Every entry in this file is a machine-learned estimate of what the listed functional would return, not a calculated or measured result. Some random noise has been added.

As for a layer of rhodium(111) on a substrate of zircon-structured zirconium silicate (100) with Al at 8.9 atoms per nm² sandwiched between them (remark: not checked against measurements), the film-substrate work of separation (including relaxation, with the impurity remaining on the surface where it is more stable) with surrogate r2SCAN comes out at 1.1 J/m2.
Property: interfacial work of separation (both surfaces relaxed, impurity retained by the one that binds it more strongly); system: the platinum(111)/β-YF3-structured yttrium fluoride (010) interface after the addition of S impurities at 3.6e14 cm⁻² (remark: this method failed a lab check: a work of adhesion's change between two substrates); surrogate r2SCAN+rVV10 value: 0.4 J/m2.
Surrogate r2SCAN | a film of indium(101) on Al-terminated aluminium diboride-structured aluminum diboride (0001) with N impurities at 4.3e14 cm⁻² at the interface (remark: not checked against measurements) | work of adhesion (energy per area to part the interface into relaxed surfaces, leaving the impurity where the energy is lower) | about 0.8 J/m2
The surrogate r2SCAN+rVV10 data give the relaxed separation energy per unit area for hafnium oxide (-111) (baddeleyite type) covered first with 9.2 atoms/nm² of Cl and then with rhodium(001) (remark: this method failed a lab check: a work of adhesion's change between two substrates) as about 0.6 J/m2.
What does surrogate r2SCAN give for the relaxed separation work of the interface between copper(111) and rhombohedral MoB2-structured molybdenum diboride (10-14) containing a sheet density of 2.9e14 S atoms per cm² (remark: not checked against measurements)? about 1.48 J/m2.
Here the relaxed separation energy per unit area for ruthenium aluminide (110) on B-terminated aluminium diboride-structured zirconium diboride (0001) with a sheet density of 8.4e14 F atoms per cm² where the two meet (remark: not checked against measurements) is given by surrogate r2SCAN as 0.62 J/m2.
We consider the tungsten(110)/delafossite-structured PtCoO2(11-20) stack with N at 13.0 atoms per nm² between the layers (remark: this method has passed no lab check, and failed one on pairs that react), for which the surrogate r2SCAN+rVV10 impurity-modified work of separation is 1.9 J/m2.
For indium(101) in contact with CrB-structured vanadium monoboride (111) across an interface containing 0.44 ML of Cl (remark: not checked against measurements), surrogate r2SCAN gives the interfacial work of separation as 0.8 J/m2.
Within the surrogate r2SCAN+rVV10 approximation, the separation energy per unit area (after relaxation, impurity kept on the side that minimizes the energy) for the lead(001)/C40-structured tantalum disilicide (10-11) boundary decorated with a sheet density of 9.9e14 O atoms per cm² (remark: this method has passed no lab check, and failed one on pairs that react) takes the value 0.4 J/m2.
For a film of tantalum(110) on N-terminated ε-Fe2N-structured ditantalum nitride (-12-11) with O at an areal density of 8.8 nm^-2 at the interface (remark: not checked against measurements), we find the surrogate r2SCAN work of separation after relaxation to be 2.0 J/m2.
The surrogate r2SCAN data give the relaxed interfacial work of separation for strontium(111) on TaN-terminated ε-Fe2N-structured ditantalum nitride (-12-11) with 1.4e15 atoms/cm² of Mg between them (remark: not checked against measurements) as 1.2 J/m2.
Property: relaxed work of separation (impurity left on the energetically preferred surface); system: antimony(0001) in contact with X1 oxyorthosilicate-structured lanthanum oxyorthosilicate (100) across an interface containing F at a coverage of 1.17 ML (remark: this method failed a lab check: a work of adhesion's change between two substrates); surrogate r2SCAN+rVV10 value: 1.12 J/m2.
